Surrogate-model predictions for known or invented materials.

[ML-r2SCAN] Ba4Bi6O13 in Amm2: estimated slope of Eg versus the natural logarithm of volume = 1.73 eV
[ML-r2SCAN] Mg3Sb6Se4S8 in P-42m: estimated slope of Eg versus the natural logarithm of volume = 2.01 eV
[ML-r2SCAN] SrRuF6 in C2: estimated slope of Eg versus the natural logarithm of volume = 0.11 eV
[ML-r2SCAN] TiVCo2SnBi in P-4m2: estimated slope of Eg versus the natural logarithm of volume = -0.75 eV
[ML-r2SCAN] LaMg2GaO5 in P21/c: estimated slope of Eg versus the natural logarithm of volume = -5.38 eV
[ML-r2SCAN+U] Mg2VO4 in Fmm2: estimated slope of Eg versus the natural logarithm of volume = 1.04 eV
[ML-r2SCAN+U] SrMg4Cu2NiO8 in P-1: estimated slope of Eg versus the natural logarithm of volume = 0.65 eV
[ML-r2SCAN+rVV10] CClF3 in P21/c: estimated slope of Eg versus the natural logarithm of volume = 0.06 eV
[ML-r2SCAN] AcMoO4Cl in C2/m: estimated slope of Eg versus the natural logarithm of volume = -0.49 eV
[ML-r2SCAN+U] Ca4Mg2Co3W3O18 in P-1: estimated slope of Eg versus the natural logarithm of volume = 2.51 eV
[ML-r2SCAN] K3SF in R3: estimated slope of Eg versus the natural logarithm of volume = -3.37 eV
[ML-r2SCAN+U] Rh3CrO6 in R-3: estimated slope of Eg versus the natural logarithm of volume = -2.23 eV
[ML-r2SCAN+U+rVV10] VF4 in P42/mnm: estimated slope of Eg versus the natural logarithm of volume = 0.46 eV
[ML-r2SCAN+U] Ga2FeGe2O7 in P21/c: estimated slope of Eg versus the natural logarithm of volume = -1.02 eV
[ML-r2SCAN] BaRhZnO6 in P-31c: estimated slope of Eg versus the natural logarithm of volume = 0.57 eV
[ML-r2SCAN] K2PbHgO4 in P2/m: estimated slope of Eg versus the natural logarithm of volume = -1.94 eV